Surrogate-model predictions

At the estimated HSE06 level, substitutional Ca on the In sublattice paired with a Zr atom occupying an In site in bixbyite In2O3 shows a charge-conserving binding energy for Ca_In(-1) + Zr_In(+1) → Ca_In–Zr_In(0) of 0.54 eV.
At the ML-predicted HSE06 level, the W_In-Cu_i pair in ZB InP shows an energy gain upon W_In(0) + Cu_i(+1) → W_In–Cu_i(+1) of 0.34 eV.
According to ML-predicted HSE06, Cu substituting for Al with the Ti_Al substitutional defect as its nearest neighbour in α-Al2O3 has a reaction energy gain for Cu_Al(+1) + Ti_Al(+1) → Cu_Al–Ti_Al(+2) of -0.16 eV.
According to ML-HSE06, the nearest-neighbour configuration of substitutional B on the Mg site and substitutional Se on the O site in periclase (MgO) has a binding energy for B_Mg(+1) + Se_O(+2) → B_Mg–Se_O(+3) of 1.28 eV.